Predictions of a model fitted to DFT for real and hypothetical materials (not calculations).

Q: What does ML-r2SCAN+rVV10 with HSE06 band edges give for V₂AlC(0001)/Ge₂As₂Te₅(0001) (remark: this method failed a lab check)?
A: The electron barrier is -0.08 eV.